Surrogate-model predictions

Formula & Theory & Remark & Work of separation [J/m²] \\
\hline
LaPb3(110)/NiS(10-11) stack & ML-estimated r²SCAN+rVV10 & - & 1.86 \\
I4/mcm Fe2B(001) on R-3m Bi2Te2Se(0001) & ML-estimated r²SCAN+rVV10 & this method failed a lab check: work of separation & 1.68 \\
Fm-3m Rh(111) on Imm2 Cu2SnTe3(101) & ML-estimated r²SCAN+rVV10 & - & 2.04 \\
TiSi2(021) [Cmcm]/AuSn(0001) stack & ML-estimated r²SCAN+rVV10 & - & 2.47 \\
TiAlN2(110) [rock salt (100)]/MgAu(100) stack & ML-estimated r²SCAN+rVV10 & - & 1.38 \\
hexagonal YSi2(10-11)/Ni2In3(0001) stack & ML-estimated r²SCAN+rVV10 & - & 1.72 \\
CuInS2(101)/ZnRh2O4(110) stack & ML-estimated r²SCAN+rVV10 & - & 1.73 \\
PtSi(101)/MgGeP2(110) stack & ML-estimated r²SCAN+rVV10 & this method failed a lab check: work of separation & 1.85 \\